Estimated by a model fitted to DFT

| compound | method | remark | W$_{sep}$ [J/m²] |
|---|---|---|---|
| Im-3m Cr(110) on Fm-3m TbAs(100) | ML-r²SCAN+rVV10 | - | 2.5 |
| Pm$\bar{3}$m TiTc(110)/P$\bar{6}$m2 NbN(10$\bar{1}$2) | ML-r²SCAN+rVV10 | - | 4.37 |
| film of Na(110) on SnO$_{2}$(100) | ML-r²SCAN+rVV10 | this method failed a lab check: a work of adhesion's change between two substrates | 1.56 |
| Pca2$_{1}$ HfO$_{2}$(110)/Pm$\bar{3}$m K$_{3}$AuO(110) | ML-r²SCAN+rVV10 | - | 0.81 |